{"formula": "Ti2MnAg", "sg": "C2/m", "xc": "ML-r2SCAN meta-GGA", "formation energy [eV per atom]": -0.04}
{"formula": "Hf14ZrMoO32", "sg": "P1", "xc": "ML-r²SCAN and HSE06", "static dielectric constant": 18.8}
{"formula": "Sr0.5Ca0.5TiO3/YInO3 on SrSn0.5Ti0.5O3(001)", "xc": "an ML model of a dielectric-dependent hybrid + SOC", "remark": "this method failed a lab check", "electron barrier from the first layer into the second [eV]": 1.25}
{"formula": "LaScGeO5", "sg": "C2/c", "xc": "ML-HSE06 hybrid DFT", "estimated band gap [eV]": 5.56}